Approximate values: calculated results with some random noise added.

Approximate r2SCAN meta-GGA predicts the E_b (solute–vacancy, positive = attractive) for migration of the Au_Rh–V_Rh pair in Rh to be 0.3 eV.
We consider C(110) [Fd-3m] grown on LaCuOSe(101) [P4/nmm], for which the approximate r2SCAN+rVV10 with HSE06 band edges valence-band edge of the film above that of the substrate is about -0.99 eV.
Note that the approximate HSE06 hybrid DFT binding energy E_b (neutral defects, > 0 is attractive) for Mg on Ga's site next to interstitial H in wurtzite GaN (P63mc) is 3.87 eV.
For a complex of magnesium incorporated on the aluminum sublattice and the hydrogen interstitial (Mg_Al–H_i) in rhombohedral LaAlO3 (R-3c), the donor ionization energy (0/+1) at the approximate HSE06 hybrid DFT level of theory is about 5.0 eV.
Going by approximate r2SCAN meta-GGA, the acceptor ionization energy (−1/0) for Sc on Hf's site next to Ti on Hf's site in HfO2 (Pca21) should be -0.1 eV.
This section concerns Co2FeGa(110) [Fm-3m] on Bi2S3(100) [Pnma] (remark: this method failed a lab check: a barrier's change between two metals on one substrate), whose n-type SBH in approximate r2SCAN+rVV10 with HSE06 band edges is about -0.05 eV.
At the approximate r2SCAN meta-GGA level, the barrier to long-range migration in three dimensions for C migration by the interstitial mechanism in ZnTe (F-43m, zinc-blende, charge -2) is about 1.0 eV.
What does approximate r2SCAN meta-GGA give for the minimum energy found with respect to the nearest pair for charge -2 and defect–defect distance 4.74 Å of N on O's site next to N on O's site in rhombohedral LaAlO3 (R-3c)? 0.03 eV.
The value we adopt for the approximate HSE06 hybrid DFT transition level (+1/+3) below E_c of a complex of carbon incorporated on the oxygen sublattice and nitrogen incorporated on the oxygen sublattice (C_O–N_O) in monoclinic Hf1 O4 Zr1 (Pc, chemically ordered alloy) (remark: a level of C_O–N_O may be missing) is 2.52 eV.
This section concerns P for Si in plane 5 (site 3, with 1 Ge and 3 Si as neighbours) at a contact of amorphous Ti0.50(Si,Ge)0.50 on Si0.5Ge0.5, wide sample 3, whose electron barrier height shift in approximate r2SCAN (VASP, relaxed) is about -0.5 eV.
The approximate r2SCAN meta-GGA data give the shift of the VBO and CBO (In0.25Ga0.75As − GaAs) for H as an interstitial at the interface of In0.25Ga0.75As on GaAs(001) (1.56×10¹⁴ per cm²) as about 0.0 eV.
We consider a complex of aluminum incorporated on the lanthanum sublattice and germanium incorporated on the lanthanum sublattice (Al_La–Ge_La) in A-type La2O3, for which the approximate HSE06 hybrid DFT transition level (−3/−1) above E_v is about 4.3 eV.
Evaluating the interface separation energy for InSe(0001) [P63/mmc]/AgInS2(101) [I-42d] with approximate r2SCAN+rVV10 gives 0.22 J m⁻².
For migration of the Nb_Ti–V_Ti pair in C54 TiSi2 (Fddd), the barrier to long-range migration in three dimensions at the approximate r2SCAN meta-GGA level of theory is 4.9 eV.
Question: For a-Ti0.50Si0.50/Si (wide contact sample 6, dopant: Sn_Si, plane 4, site 6, NN: 4 Si), what is the electron barrier height shift in approximate r2SCAN (VASP, relaxed)? Answer: about -0.03 eV.
Within approximate r2SCAN meta-GGA, the segregation energy at the most favorable site for Co with Ta in solid solution (700 K) comes to about -0.9 eV.
Checked the approximate PBE0 acceptor ionization energy (−1/0) for a complex of copper incorporated on the zinc sublattice and nitrogen incorporated on the oxygen sublattice (Cu_Zn–N_O) in O1 Zn1 and got 1.42 eV.
